Predictions of a model fitted to DFT (not first-principles results)

Within ML-r²SCAN and r²SCAN+rVV10, potassium hexachlorocadmate [R3̄c, #167] is found to have a static relative permittivity of 5.95.

Within ML-r²SCAN+U and HSE06, Ba₇Fe₆MnO₁₈ [R3̄, #148] is found to have a static relative permittivity of 19.0.